Estimates, from a fitted model

For each compound: ML-estimated elastic constant C44 [GPa]; ML-estimated Young's modulus [GPa]
palladium nickel arsenide Pd0.08Ni0.92As, 54 140
intermetallic Ho0.5Lu0.5Ru2, 53 140
Si0.9264Ge0.0386Al0.041O2H0.017, 51 100
barium manganese fluoride Ba2MnF6, 29.0 67
yttrium bismuth oxide Y3Bi5O12, 40.1 110
rubidium terbium fluoride Rb3TbF6, 12.3 37
thallium cobalt fluoride TlCoF3, 33.7 90
HoFe2B2C (I4/mmm), 68 230
sodium calcium tantalum chloride NaCaTaCl8, 8.8 20
niobium copper carbide Nb0.98Cu0.02C0.969, 180 460
CdClF, 16.1 52
platinum yttrium oxide Pt0.74Y0.26O1.909, 82 200
intermetallic Mn0.9977Au0.0023, 98 190
titanium nitride Ti3N4, 162 370
C0.92Nb1.92Ta0.08 (P-3m1), 95 280
platinum silicide PtSi2, 64 190
DyPSe4, 16.9 42
Al0.8Ru6.32Au0.528Pt0.352, 140 330
lead magnesium niobium oxide PbMg0.64Nb0.36O3 (Pm-3m), 67 150
intermetallic Cr0.3Mn0.7, 98 200
Mg2.4Be0.6Sb2, 17.3 49
ordered Al0.5Ga0.5F3, 75 110
aluminum silicide AlSi2, 40.2 110
niobium zirconium boride Nb0.97Zr0.03B1.99, 238 535
Mg4P6N12O, 100 210
ordered InSb0.5As0.5P, 23.1 67
intermetallic Ti0.22V0.78, 39.6 100
ytterbium oxide YbO3, 45.8 130
CsHoFePS6, 16.4 37
niobium germanide Nb2.1Ge10.9, 83 200
Cl13Co3Cs7, 5.4 18
intermetallic ZnIr (Pm-3m), 120 220